ML-r2SCAN meta-GGA gives Ba4Sr3CaCr8O32 [P-3m1] (remark: without LO-TO splitting) a highest phonon wavenumber at q = 0 (without LO–TO splitting) of 986 cm^-1.

ML-r²SCAN+rVV10 with HSE06 band edges gives PrScO3(100) (Pnma)/C(100) (Fd-3m) (remark: 4f levels left out) an Ev(PrScO3) - Ev(C) of -2.45 eV.

ML-r2SCAN meta-GGA gives Li6Al3Co6Cu7 [C2/m] a predicted energy band gap of 0.00 eV.

ML-r2SCAN meta-GGA gives intermetallic CaPt2Tl2 [P21/m] a predicted energy band gap of 0.00 eV.